Approximate values: calculated results with some random noise added.

The short answer is that the approximate r2SCAN meta-GGA transition level above valence band (+3/+2) for N on O's site next to Ti on Hf's site in monoclinic HfO2 (P21/c) is about 1.2 eV.
Question: For a substitutional aluminum impurity at the Si₀.₅Ge₀.₅/amorphous Ti₀.₃₃(Si,Ge)0.67 junction (sample 3, atomic plane 1, germanium site 3, adjacent to 2 titanium, 1 germanium and 2 silicon atoms), what is the shift of the electron barrier in approximate r2SCAN (Ansatz, unrelaxed)? Answer: about 0.37 eV.
Evaluating the lowest energy found relative to the nearest pair (charge -3, 4.54 Å apart) for La on Hf's site next to Mg on Hf's site in monoclinic HfO2 (P21/c) with approximate r2SCAN meta-GGA gives 0.10 eV.
For the segregation energy at the deepest site of the Al(In) alloy at 700 K, approximate r2SCAN meta-GGA yields -0.7 eV.
Property: work of separation; system: the baddeleyite-structured ZrO₂(111)–Ru(0001) interface (remark: this method failed a lab check: a work of adhesion's change between two substrates); approximate r2SCAN+rVV10 value: about 1.49 J/m².
Entry for a Σ7(123) grain boundary in Cu with C in hole 1 and C for its tight atom: approximate r2SCAN (Ansatz, on a learned potential's structure, mesh ang: 32) segregation energy per defect = about -1.14 eV.
With the approximate r2SCAN meta-GGA functional, the binding energy (positive if they attract) (Hf_Si(0) + K_i(-1) → Hf_Si–K_i(-1)) for Hf_Si-Kᵢ in α-quartz SiO₂ (remark: the host may rearrange around Hf_Si–K_i(-1); the host may rearrange around K_i(-1)) works out to 0.67 eV.
The entry for v_Al-mediated Ca_Al diffusion in corundum Al₂O₃ (q = -4) (remark: 2 of the search's elastic bands or relaxations gave no result, which could hide a lower path; The guest and the vacancy have formal charges of one sign, so they may repel, and be kept together only by the definition) records the approximate r2SCAN meta-GGA top of the highest hop in which the guest moves as about 2.44 eV.
The segregation energy from the bulk for the Sb-doped a-Ti₀.₅₀Si₀.₅₀/Si contact (sample 14, dopant on Si site 1 in plane 5, with 4 Si neighbors), according to approximate r2SCAN (Ansatz, unrelaxed, k points: 4, spin orbit: False), is about -0.08 eV.
The approximate HSE06 + SOC functional places the hole barrier from the first layer into the second for a GaSb₀.₅₆₂₅As₀.₄₃₇₅/InP heterostructure, pseudomorphic on InP(001) at about 0.82 eV.
